ML-HSE06 predicts that amorphous Si56S44 (remark: a learned potential made the glass) has an estimated Eg excluding tail states of 2.53 eV. ML-r2SCAN predicts that Ge-Al-Si-O glass (cation ratio Ge:Al:Si = 44:37:19) (remark: a learned potential made the glass) has an estimated Eg (with band tails) of 3.80 eV.